Machine-learning estimates, not calculations

monoclinic Ga2O3, single P atom replacing Ga directly beside a single Se atom replacing O | ML-HSE06 | binding energy (positive if they attract) (between neutral defects) 0.46 eV